Estimated by a model fitted to DFT

ML-HSE06 run on m-hafnium dioxide, (Cr_i + W_Hf) complex finished: binding energy (positive if they attract) (W_Hf(+2) + Cr_i(+3) → W_Hf–Cr_i(+5)) = -1.08 eV
ML-HSE06 run on 4H-carborundum (space group P63mc), (Ni_i + As_Si) complex (remark: shallow levels aren't counted) finished: transition level above valence band (+2/+1) = 0.45 eV
ML-estimated HSE06 run on monoclinic zirconium oxide (space group P21/c), (O_i + P_Zr) complex (remark: shallow levels aren't counted) finished: transition level above valence band (+3/+2) = 0.84 eV
ML-estimated HSE06 run on α-aluminium oxide (space group R-3c), (N_O + Ga_Al) complex (remark: shallow levels aren't counted) finished: transition level above valence band (0/-1) = 2.84 eV